These calculated values have been blurred a little, so none is exact

approximate r2SCAN meta-GGA run on α-quartz germania (P3121), Ni interstitial migration, q=+2, unpaired electrons: 2 finished: migration energy barrier along the [0 0 1] direction = 0.18 eV
approximate r2SCAN meta-GGA run on Y2O3 (Ia-3), In migration by the interstitial mechanism, bixbyite, charge +3 finished: energy barrier for three-dimensional migration = 1.52 eV
approximate HSE06 hybrid DFT run on polar orthorhombic hafnia (Pca21), Cr interstitial migration, q=+3, unpaired electrons: 3 finished: migration energy barrier along the [0 0 1] direction = 3.83 eV
approximate r2SCAN meta-GGA run on zinc-blende boron nitride (F-43m), Si interstitial migration, q=+2 finished: energy barrier for three-dimensional migration = 4.87 eV
approximate r2SCAN meta-GGA run on wurtzite zinc oxide (P63mc), Pt interstitial migration, q=0 finished: migration barrier in the (0 0 1) plane = 1.89 eV
approximate r2SCAN meta-GGA run on monoclinic zirconium dioxide (P21/c), N interstitial migration, q=+3 finished: migration barrier in the (1 0 0) plane = 1.4 eV